Machine-learning estimates, not calculations

Compound, Space group, System, Method, Remark, Result
ordered zinc-blende Si₀.₅Ge₀.₅, -, "interstitial C (Cᵢ) diffusion, 1- charge state", ML-estimated r2SCAN, -, migration barrier 0.73 eV
monoclinic hafnium oxide, -, complex of Al incorporated on the Hf sublattice and Re incorporated on the Hf sublattice, ML-predicted HSE06, shallow levels aren't counted, (1+/0) level relative to the valence band maximum 2.92 eV
diamond-cubic Ge, Fd-3m, "vanadium (V, which isn't a vacancy) on Ge's site next to interstitial K", ML-predicted HSE06, shallow levels aren't counted, (2+/0) level's depth below the conduction band minimum 0.64 eV
zinc oxide, -, "interstitial Ag (Agᵢ) diffusion, 2+ charge state", ML-estimated r2SCAN, -, migration barrier 0.51 eV
wurtzite AlN, P63mc, Cl on N's site next to Fe on Al's site, surrogate HSE06, -, "binding energy E_b (Cl_N²⁺ + Fe_Al⁰ → (Cl_N-Fe_Al)²⁺, positive if bound) 0.23 eV"
β-Si3N4, P63/m, La on Si's site next to Se on N's site, estimated HSE06, -, "binding energy E_b (La_Si¹⁻ + Se_N¹⁺ → (La_Si-Se_N)⁰, positive if bound) 0.93 eV"
SiC, P63mc, "Mn migration by the interstitial mechanism, 4H, charge 0", ML-HSE06, -, migration barrier 2.5 eV
β-gallium oxide, -, "interstitial Si (Siᵢ) diffusion, 2+ charge state", ML-predicted HSE06, -, migration barrier 0.96 eV
zircon-type hafnium silicate, -, complex of In incorporated on the Hf sublattice and the F interstitial, ML-predicted HSE06, -, "binding energy E_b (In_Hf¹⁻ + Fᵢ¹⁺ → (In_Hf-Fᵢ)⁰, positive if bound) 1 eV"
anatase (titanium dioxide), -, complex of an O antisite on the Ti site and the Cu interstitial, ML-estimated HSE06, -, "binding energy E_b (O_Ti²⁻ + Cuᵢ¹⁺ → (O_Ti-Cuᵢ)¹⁻, positive if bound) 1.37 eV"
gallium nitride, -, complex of Zr incorporated on the Ga sublattice and the Cr interstitial, ML-estimated HSE06, -, "binding energy E_b (Zr_Ga¹⁺ + Crᵢ³⁺ → (Zr_Ga-Crᵢ)⁴⁺, positive if bound) -1.33 eV"
corundum alumina, -, "V_Al-mediated P_Al diffusion, 1- charge state", estimated r2SCAN, -, migration barrier 2.76 eV
α-quartz silica, -, complex of Sr incorporated on the Si sublattice and Y incorporated on the Si sublattice, estimated HSE06, -, "binding energy E_b (E_F at the CBM, positive if bound) -1.21 eV"
2H-WS2, P63/mmc, I on S's site next to Zn on W's site, surrogate HSE06, -, "binding energy E_b (E_F at midgap, positive if bound) 1.38 eV"
c-indium oxide, -, complex of As incorporated on the O sublattice and Ga incorporated on the O sublattice, ML-estimated HSE06, shallow levels aren't counted, (4+/2+) level relative to the valence band maximum 1.59 eV
IGZO, P2/m, "complex of Al incorporated on the Zn sublattice and the N interstitial, ordered alloy", ML-HSE06, shallow levels aren't counted, (3+/2+) level relative to the valence band maximum 0.45 eV
baddeleyite (zirconia), -, complex of the Cr interstitial and the vanadium interstitial, ML-HSE06, -, "binding energy E_b (neutral defects, positive if bound) 0.76 eV"
silicon, -, complex of substitutional Ag and substitutional Te, estimated HSE06, -, "binding energy E_b (E_F at midgap, positive if bound) 1.68 eV"
indium phosphide, -, complex of Te incorporated on the P sublattice and the Cu interstitial, estimated HSE06, -, "binding energy E_b (E_F at midgap, positive if bound) -0.3 eV"
tetragonal SrTiO3, I4/mcm, F on O's site next to Fe on Sr's site, estimated HSE06, -, "binding energy E_b (neutral defects, positive if bound) 0.47 eV"
zinc-blende ZnS, F-43m, Y on Zn's site next to interstitial Fe, estimated HSE06, -, "binding energy E_b (Y_Zn¹⁻ + Feᵢ⁰ → (Y_Zn-Feᵢ)¹⁻, positive if bound) 0.54 eV"
gallium phosphide, -, complex of the Co interstitial and the Na interstitial, surrogate HSE06, -, "binding energy E_b (Coᵢ¹⁻ + Naᵢ¹⁺ → (Coᵢ-Naᵢ)⁰, positive if bound) 0.56 eV"
bixbyite yttrium oxide, -, "interstitial Sc (Scᵢ) diffusion, 3+ charge state", surrogate HSE06, -, migration barrier 1.74 eV
hexagonal lanthanum oxide, P3̄m1, complex of Hf incorporated on the La sublattice and the N interstitial, ML-estimated HSE06, shallow levels aren't counted, (4+/3+) level relative to the valence band maximum 1.35 eV